To the reader: each result here is what a machine-learned model estimates the named functional would give, not a calculation or measurement. Some random noise has been added.

Evaluating the solute segregation energy (energy with the dopant at its preferred interface site less that with it in the semiconductor) for substitutional Zn on the Ge site at the Ge(111) face beneath a layer of Au (fcc) (remark: an idealized interface) with estimated r2SCAN gives -0.5 eV.
Our estimated r2SCAN estimate of the minimum segregation energy (interface minus semiconductor interior, at the most favourable site) for one vanadium atom in an interstitial position sitting between the La5Si3 (relaxed from COD 1531377) film and the Si(001) surface (remark: an idealized interface) is about -1.46 eV.
If you need the segregation energy (minimum dopant energy over interface sites minus its energy within the semiconductor) for Mg substituting for Ge at the plane of contact between TaGe2 and Ge(110) (remark: an idealized interface), estimated r2SCAN gives about -1.58 eV.
For substitutional Se at the Si(001) face beneath a layer of amorphous Hf2La2O7 (remark: an idealized interface; a learned potential made the glass), the estimated r2SCAN best-site segregation energy (interface minus semiconductor interior) is -0.5 eV.
According to estimated r2SCAN, the best-site segregation energy (interface minus semiconductor interior) for an extra H atom between lattice sites at the boundary between Si(001) and a film of WNi4 (remark: an idealized interface) equals -1.4 eV.
We report the estimated r2SCAN best-site segregation energy (interface minus semiconductor interior) for substitutional B on the Si site located at the Si(001)/Y2Au boundary (remark: an idealized interface) as -1.39 eV.
For reference, the estimated r2SCAN interfacial segregation energy for the PdBi2 (relaxed from COD 9012855)/SiGe(110) heterointerface hosting Na at an interstitial site (remark: an idealized interface) is -1.38 eV.
Property: energy of segregation (dopant at the optimal interface site minus dopant in the semiconductor); system: Ru at an interstitial site at the interface between amorphous Dy0.6Hf0.4O1.7 and SiGe3(001) (remark: an idealized interface; a learned potential made the glass); estimated r2SCAN value: -1.7 eV.
Note on ScZn on Si(001) with interstitial Cu at the interface (remark: an idealized interface): segregation energy (dopant energy at the best interface site minus that inside the semiconductor) with estimated r2SCAN is about -2.0 eV.
With exchange and correlation described by estimated r2SCAN, the segregation energy for a single Ga atom replacing Si at the interface of ZrGe on Si(001) (remark: an idealized interface) is about -1.1 eV.
The table lists the estimated r2SCAN dopant segregation energy (positive if the dopant prefers the semiconductor interior to every interface site) for the Zn-on-Si substitution located at the Si(111)/CuAl (relaxed from COD 9017528) boundary (remark: an idealized interface) as -1.96 eV.
Entry for the Te_Si substitutional defect at the buried interface of K-covered Si(001) (remark: an idealized interface): estimated r2SCAN dopant segregation energy = -2.40 eV.
With estimated r2SCAN, the solute segregation energy (energy with the dopant at its preferred interface site less that with it in the semiconductor) for Sb on a host lattice site at the plane of contact between Li (bcc) and Ge(001) (remark: an idealized interface) is about -1.99 eV.
The entry for an extra Li atom between lattice sites at the junction of Ni and Si(001) (remark: an idealized interface) records the estimated r2SCAN segregation energy (final minus initial energy as the dopant leaves the semiconductor interior for the best interface site) as -1.4 eV.
